Within ML-r2SCAN meta-GGA, BaNi<sub>3</sub> [P-3] is found to have a formation energy from the elements of 0.04 eV atom⁻¹.

Within ML-r²SCAN+rVV10, In(110)/WP<sub>2</sub>(111) (remark: this method failed a lab check) is found to have an ideal work of separation (W<sub>sep</sub>) of 1.59 J m-2.